Predictions of a model fitted to DFT for materials that may not exist.

formula  space group  theory  integrated molar absorption coefficient of the strongest IR band [km/mol]
monoclinic CaTl2BiHBr6  Pm  ML-r²SCAN+rVV10 and r²SCAN  670
trigonal Ag2WSe2S2  P31m  ML-r²SCAN+rVV10 and r²SCAN  216
triclinic RaSr3Si7P14  P-1  ML-r²SCAN+rVV10 and r²SCAN  1116
tetragonal SrAg2ZrF8  I-4  ML-DFT (r2SCAN)  1064
orthorhombic Sr2InSbO6  Pnnm  ML-DFT (r2SCAN)  877
V2Cr2Si4Pb4W2O23  C2/m  ML-r²SCAN+U and HSE06  4190
orthorhombic BaMgB8O14  Pmn21  ML-DFT (r2SCAN)  2768
rhombohedral Au3PS3  R3c  ML-DFT (r2SCAN)  281
triclinic BaMn7Cr6As2S20  P-1  ML-r²SCAN and HSE06  1437
tetragonal Na6Li6CaMgBr16  I-4  ML-DFT (r2SCAN)  1329
Mg4Be2Zn11Te17  P41212  ML-r²SCAN+rVV10 and r²SCAN  1159
Sr2GaWO6  P21/c  ML-r²SCAN+U and HSE06  1357
rhombohedral ZnAlAsSe  R3m  ML-DFT (r2SCAN)  467
cubic PrYV2O8  P-43m  ML-DFT (r2SCAN)  7471
orthorhombic Pb7Ti3O20  Cmmm  ML-DFT (r2SCAN)  7387
monoclinic Hf3O3N2  Cm  ML-DFT (r2SCAN)  2861
tetragonal Cs2PtI4  P4/mmm  ML-r²SCAN+rVV10 and r²SCAN  72
orthorhombic Sm(OH)2Br  Pnma  ML-DFT (r2SCAN)  663
orthorhombic SrCuLuSeS2  Cmcm  ML-DFT (r2SCAN)  562
orthorhombic LaSc2Mo2WN12  Ama2  ML-r²SCAN+U and HSE06  4825
tetragonal zinc silicon phosphide (ZnSiP2)  I-42d  ML-DFT (r2SCAN)  517
cubic La3ThCrGeO10  P213  ML-r²SCAN and PBEsol+U  2584
monoclinic Sc2P2S6  P21/c  ML-r²SCAN+rVV10 and r²SCAN  543
Ca6TiO8  Fm-3m  ML-DFT (r2SCAN)  6020
RuGeO3  R-3  ML-r²SCAN+rVV10 and r²SCAN  1794
tetragonal Ag2CuVTe4  P-42m  ML-r²SCAN+rVV10 and r²SCAN  86
VFe4Ag2O3F12  Cc  ML-r²SCAN+U and HSE06  1614
AgCuSc2O4  P-6m2  ML-r²SCAN and HSE06  3386
monoclinic Ba2Ca3As4  P21/c  ML-DFT (r2SCAN)  449
orthorhombic Ba2CdAg12F18  Pmn21  ML-DFT (r2SCAN)  707
orthorhombic Ba4N2S  Cmcm  ML-DFT (r2SCAN)  1788
monoclinic CsSmSnSe4  P21  ML-r²SCAN+rVV10 and r²SCAN  194